Compound  Symmetry  Functional  Predicted onset energy in excess of the band gap E_g [eV]
tetragonal Zn3Sc3SbSi2O14  No. 82  ML-r²SCAN shifted to the HSE06 gap  0.260